Estimates from a network trained on simulations for materials that may not exist.

Calculations on TiMnTe (P4/nmm) with ML-r2SCAN yield a square root of the mean-square Fermi velocity of 2.72 ×10⁵ m/s.
Calculations on SrRhGeN (P4/nmm) with ML-r2SCAN yield a square root of the mean-square Fermi velocity of 4.44 ×10⁵ m/s.
With ML-r²SCAN+rVV10, we obtain for Ca12Sb2AsSe9 (P2) a square root of the mean-square Fermi velocity of 3.39 ×10⁵ m/s.
With ML-r2SCAN, we obtain for SrRuNiSi2 (I-4m2) a square root of the mean-square Fermi velocity of 5.71 ×10⁵ m/s.
With ML-r2SCAN, we obtain for AcIr2Ga3 (Cmcm) a square root of the mean-square Fermi velocity of 5.25 ×10⁵ m/s.
Calculations on Ca2Ir4ZnGa3 (P-4m2) with ML-r2SCAN yield a square root of the mean-square Fermi velocity of 4.95 ×10⁵ m/s.
Calculations on TlZr2AsS2 (R-3m) with ML-r2SCAN yield a square root of the mean-square Fermi velocity of 5.09 ×10⁵ m/s.
Calculations on MgIr2In (Cmcm) with ML-r2SCAN yield a square root of the mean-square Fermi velocity of 7.06 ×10⁵ m/s.
With ML-r²SCAN+rVV10, we obtain for Ba2AgBi2Au (P-62m) a square root of the mean-square Fermi velocity of 4.07 ×10⁵ m/s.
With ML-r2SCAN, we obtain for YScAs2 (P4/mmm) a square root of the mean-square Fermi velocity of 6.32 ×10⁵ m/s.
Calculations on Y4BiSb5TeAs (P21/c) with ML-r²SCAN+rVV10 yield a square root of the mean-square Fermi velocity of 7.44 ×10⁵ m/s.
With ML-r2SCAN, we obtain for Sc2PdIn2Sn4 (Cmmm) a square root of the mean-square Fermi velocity of 6.69 ×10⁵ m/s.
Calculations on InSn2Bi (Pmmn) with ML-r²SCAN+rVV10 yield a square root of the mean-square Fermi velocity of 11.3 ×10⁵ m/s.
Calculations on Cr2Rh8Ga (C2/m) with ML-r2SCAN yield a square root of the mean-square Fermi velocity of 2.19 ×10⁵ m/s.
Calculations on GaMn4 (R-3m) with ML-r2SCAN yield a square root of the mean-square Fermi velocity of 3.18 ×10⁵ m/s.
With ML-r2SCAN, we obtain for Ta5Nb4Mo (P4/mmm) a square root of the mean-square Fermi velocity of 5.56 ×10⁵ m/s.
Calculations on terbium monotelluride (Pm-3m) with ML-r²SCAN+rVV10 yield a square root of the mean-square Fermi velocity of 5.80 ×10⁵ m/s.
With ML-r2SCAN, we obtain for Zr6AlCu6Pd8Au3 (Fmmm) a square root of the mean-square Fermi velocity of 3.66 ×10⁵ m/s.
With ML-r2SCAN, we obtain for La5Pt2 (Ibam) a square root of the mean-square Fermi velocity of 2.47 ×10⁵ m/s.
With ML-r²SCAN+rVV10, we obtain for BaZr4S8 (R-3m) a square root of the mean-square Fermi velocity of 4.53 ×10⁵ m/s.
With ML-r2SCAN, we obtain for Sr6Y4Sc2S13 (Imma) a square root of the mean-square Fermi velocity of 5.70 ×10⁵ m/s.
With ML-r2SCAN, we obtain for SrSmSi4Ge2Ir (I4/mmm) a square root of the mean-square Fermi velocity of 5.38 ×10⁵ m/s.
Calculations on Sc6BaAs2 (P-62m) with ML-r2SCAN yield a square root of the mean-square Fermi velocity of 1.85 ×10⁵ m/s.
With ML-r2SCAN, we obtain for ordered MnCd0.5Zn0.5 (C2) a square root of the mean-square Fermi velocity of 3.76 ×10⁵ m/s.
Calculations on MnRhCuCr (F-43m) with ML-r2SCAN yield a square root of the mean-square Fermi velocity of 3.17 ×10⁵ m/s.
With ML-r2SCAN, we obtain for SbMg4Al8 (I4/mmm) a square root of the mean-square Fermi velocity of 9.2 ×10⁵ m/s.
Calculations on Ba3Pd4In7 (P6_3mc) with ML-r2SCAN yield a square root of the mean-square Fermi velocity of 4.27 ×10⁵ m/s.
With ML-r2SCAN, we obtain for AgZn2 (I4/mcm) a square root of the mean-square Fermi velocity of 12.7 ×10⁵ m/s.
Calculations on NpRu6Al5 (Cmmm) with ML-r2SCAN yield a square root of the mean-square Fermi velocity of 3.29 ×10⁵ m/s.
Calculations on Fe2Zn6O (Fm-3m) with ML-r2SCAN yield a square root of the mean-square Fermi velocity of 3.98 ×10⁵ m/s.
With ML-r2SCAN, we obtain for La3Ni7Ge4 (C2/m) a square root of the mean-square Fermi velocity of 2.51 ×10⁵ m/s.
With ML-r2SCAN, we obtain for ScTaSn (I4/mmm) a square root of the mean-square Fermi velocity of 3.24 ×10⁵ m/s.